formula	symmetry	functional	elastic tensor component C33 [GPa]
EuAgSn3	I4mm	ML-DFT-r2SCAN	81
ScAlIn4Ni	R-3m	ML-DFT-r2SCAN	120
SrNdFeSnO6	C2/c	ML-r2SCAN+U and HSE06	274
CaTbTi(PO4)3	P-1	ML-DFT-r2SCAN	159
Al6Ga4Pd45Au5	Cmce	ML-DFT-r2SCAN	221
Ti4Ge3B6As3Rh8W2	P-3m1	ML-DFT-r2SCAN	315
BaRh2In2	I4/mmm	ML-DFT-r2SCAN	103
Sc4GaSnN2	P-4m2	ML-DFT-r2SCAN	218
Mn2Ni9Sc	P4/mmm	ML-DFT-r2SCAN	251
LiCrSi2O6	C2/c	ML-r2SCAN+U	296
Ti4Mg5In	C2/m	ML-DFT-r2SCAN	121
La8GaSb5	I-4	ML-r2SCAN+rVV10	105
InIrPdAl	I-4m2	ML-DFT-r2SCAN	228
Re2B4Pt7Rh7	Pmm2	ML-DFT-r2SCAN	400
Ca6Y4SnTe8O5	P1	ML-DFT-r2SCAN	84
Au2RuO5	Cmmm	ML-DFT-r2SCAN	203
Sr2ScYO5	P-1	ML-DFT-r2SCAN	173
Sc7Mn6Hg2B8C2	P4_2/mcm	ML-DFT-r2SCAN	199
Ca2ScRh4Sb3	P-4m2	ML-DFT-r2SCAN	163
La3YRh2Pt2Sn	Amm2	ML-DFT-r2SCAN	135
Gd7ZrTiTe2	Cccm	ML-DFT-r2SCAN	79
V5Rh3B	P63/mcm	ML-DFT-r2SCAN	384
Sr3BeC2	P6_3/mmc	ML-DFT-r2SCAN	91
Ho2Co2Al	Immm	ML-DFT-r2SCAN	126